These calculated values have been blurred a little, so none is exact

Task: estimate the approximate r2SCAN result for P migration by the interstitial mechanism in HfO2 in Pca21 (polar orthorhombic, charge +5).
Answer: migration barrier along [0 0 1] 0.8 eV